These calculated values have been blurred a little, so none is exact.

Within approximate r2SCAN+rVV10 with HSE06 band edges, the n-type Schottky barrier height for the bismuth oxide (1̄01)/palladium(001) interface comes to about 1.7 eV.
Turning to Ti2Pd3 on 4H-SiC(0001) (remark: this method failed its lab check), the approximate r2SCAN with HSE06 band edges n-type Schottky barrier height amounts to 1.92 eV.
When the polar orthorhombic hafnia-type zirconia(210)/cobalt aluminide (110) interface is treated with approximate r2SCAN+rVV10 with HSE06 band edges, the n-type Schottky barrier height is 1.66 eV.
For the n-type Schottky barrier height of Pb(111) on BaF2(111) (fluorite structure), approximate r2SCAN+rVV10 with HSE06 band edges yields 3.80 eV.
Q: What is the approximate r2SCAN with hybrid band edges conduction-band offset ΔEc (barrier for electrons) for a-Sc₀.₉Hf₀.₁O₁.₅₅ on a silicon substrate (remark: a learned potential made the glass; this method failed its lab check)? A: 1.57 eV.
Q: What is the approximate r2SCAN with hybrid band edges conduction-band offset ΔEc (barrier for electrons) for a-Mg₀.₈Si₀.₂O₁.₂ on a silicon substrate (remark: a learned potential made the glass; this method failed its lab check)? A: 1.3 eV.
With approximate r2SCAN with HSE06 band edges, the n-type Schottky barrier height for Gd3Si5 on Si(111), with segregated Ca (remark: this method failed its lab check; 4f levels left out) is about 0.42 eV.
For a-Hf₀.₆Ca₀.₄O₁.₃₇N₀.₁₅ on a 4H-SiC substrate (remark: a learned potential made the glass; this method failed a lab check: barrier for electrons), approximate r2SCAN with hybrid band edges gives the conduction-band offset ΔEc (barrier for electrons) as about 0.54 eV.
